Predictions of a model fitted to DFT for materials that may not exist.

MgNbZn4S7 (space group P2/m) | ML-r2SCAN | hole mass: 1.96 m_0
BaCo₂OS₂ (space group R3) | ML-r2SCAN | compression modulus: 63 GPa
calcium magnesium nitride (10-11)/silicon(110) heterojunction | ML-r²SCAN+rVV10 with HSE06 band edges | valence band offset of CaMg₂N₂ with respect to Si: -0.39 eV
crystalline Ta3MoN4 on amorphous Al2O3 | ML-r2SCAN (remark: a learned potential made the glass) | unrelaxed Wad: 1.06 J/m2
junction between Sr₀.₅Ba₀.₅TiO₃ and PbGe₀.₅Hf₀.₅O₃ (substrate: KTaO₃(001)) | an ML model of a dielectric-dependent hybrid + SOC (remark: this method failed a lab check) | valence band offset of Ba₀.₅Sr₀.₅TiO₃ with respect to PbHf₀.₅Ge₀.₅O₃: -0.52 eV
Ba₃SrBr₈ (space group I4/mmm) | ML-r²SCAN+rVV10 | electron effective mass m*: 0.65 m_0
CrPd9Sn2 (space group P4/mmm) | ML-r2SCAN | plasma energy ħω_p: 2.79 eV
amorphous Nb₀.₆₃Al₀.₃₇O₂.₁₃ | ML-r²SCAN+rVV10 (remark: a learned potential made the glass) | Young's modulus: 86 GPa
AgPtLaS₆ (space group P-31c) | ML-r2SCAN (remark: without LO-TO splitting) | top zone-centre optical mode: 430 1/cm
TiAl(101) on SiO2(0001) (quartz structure) | ML-r²SCAN+rVV10 with HSE06 band edges | Schottky barrier to the conduction band: 2.26 eV
Zr₃Ge₂Zn (0 0 1) (space group I-4m2) | ML-r2SCAN | work function: 3.80 eV
Sr(N₃)₂ (space group Fddd), point defect Vac_N⁰, N-rich growth conditions | ML-r2SCAN | formation energy E_f: 0.71 eV
LiCa₃Ni (1 0 -2) (space group P2₁/m) | ML-RPBE | E_ads(S) from RPBE: -2.90 eV
YSnSe (space group I4/mmm) | ML-r²SCAN+rVV10 | compression modulus: 73 GPa
K₂Zn₃S₆ (0 2 1) (space group C2) | ML-r²SCAN+rVV10 | VBM depth below vacuum: 4.53 eV
Sr2CaNi4 (space group R-3m) | ML-r2SCAN | αV/3 at 300 K: 15.2 10⁻⁶/K